Properties predicted by machine learning for real and hypothetical materials

| Crystal | Space group | Case | Method | Result |
|---|---|---|---|---|
| La2O3 | R-3c | at 300 K | ML-r²SCAN | frequency below which heat is carried (50%) 48.0 cm-1 |
| orthorhombic TiMn10Zn5Fe4Ni2Rh2 | Ama2 | - | ML-r²SCAN | width of hyperbolic range 0.000 eV |